Surrogate-model predictions for real and hypothetical materials (not simulated directly):

Compound & Symmetry & System & Theory & E$_{form}$ [eV] \\
\hline
Ge$_{8}$Te$_{7}$O & R3m & neutral O vacancy, O-rich & ML-r2SCAN+rVV10 & 2.60 \\
mercury copper phosphide HgCu$_{2}$P$_{2}$ & P4/nmm & neutral Hg vacancy, Hg-rich & ML-r2SCAN meta-GGA & 0.45 \\
lithium nickel silicide Li$_{2}$Ni$_{2}$Si & R$\bar{3}$m & neutral Ni vacancy, Ni-rich & ML-r2SCAN meta-GGA & 0.84 \\
zinc molybdenum nitride Zn$_{3}$MoN$_{4}$ & Pmn2$_{1}$ & neutral Mo vacancy, Mo-rich & ML-r2SCAN meta-GGA & 7.59 \\
rhenium platinum nitride Re$_{2}$Pt$_{4}$N & P6$_{3}$/mmc & neutral N vacancy, N-rich & ML-r2SCAN meta-GGA & 0.25 \\
gallium oxide Ga$_{8}$O$_{15}$ & P1 & neutral Ga vacancy, Ga-rich & ML-r2SCAN meta-GGA & 7.05 \\
vanadium sulfide V$_{5}$S$_{6}$ & P$\bar{3}$1c & neutral vanadium vacancy, V-rich & ML-r2SCAN meta-GGA & 2.03 \\
titanium vanadium nitride Ti$_{3}$VN$_{3}$ & Cm & neutral N vacancy, N-rich & ML-r2SCAN meta-GGA & 3.51 \\